AgCd2AlTe4 (I-42m), (001) surface by ML-r2SCAN+rVV10 -> tensile surface stress averaged over directions 0.21 N/m
amorphous As34Mg6Se60 by ML-r2SCAN+rVV10 (remark: a learned potential made the glass) -> mean coordination 2.6
Ga8Ni4Al (I4/mmm, no. 139) by ML-DFT (r2SCAN) -> resistivity times mean free path along best axis 12.5 ×10⁻¹⁶ Ω m²
Sb(0001)/tetragonal zirconia-type ZrO2(101) interface by ML-r2SCAN+rVV10 -> spacing 2.69 Å
PtNiPr2O6 (P21/c, no. 14) by ML-r2SCAN+U and HSE06 -> refractive index 2.28
AgNiTlTe2 (Pc, no. 7) by ML-r2SCAN+rVV10 -> estimated band gap with spin-orbit coupling 0.01 eV
Cd3(SO4)(TeO3)2 (P21), at 300 K by ML-DFT (r2SCAN) -> lattice thermal diffusivity 0.41 mm²/s
Fe12Dy2Sb7 (P-6, no. 174) by ML-DFT (r2SCAN) (remark: 4f moments left out) -> largest atomic moment 3.19 μB
Ba16P12O39 (P1, no. 1) by ML-r2SCAN+U -> estimated gap slope with log volume -0.60 eV
ScGdSeSO (P-1, no. 2), evaluated at temperature T = 300 K by ML-DFT (r2SCAN) -> lattice thermal conductivity 3.04 W/(m K)
Y9Mg3In2Ag2 (P3) by ML-DFT (r2SCAN) -> universal anisotropy index 0.81
CsGd2F7 (Cmmm), (151) surface, from the bulk band edges by ML-DFT (r2SCAN) -> electron affinity 1.64 eV
Zr3TeSe5 (P3m1) by ML-r2SCAN+rVV10 -> cohesive energy 5.24 eV/atom
AgRb2Br7 (I4/mmm, no. 139) by ML-r2SCAN+rVV10 shifted to the HSE06 gap -> refractive index at 589 nm (across c) 1.56
La2WO6 (P212121), C on O's site, in the growth that favours it most by ML-r2SCAN with HSE06 band edges (remark: further charges may be stable) -> formation energy with Fermi level at valence band top (charge +2) -2.28 eV
Mn4TeP2Se3 (Pmma) by ML-r2SCAN+rVV10 -> transverse sound speed 2.06 km/s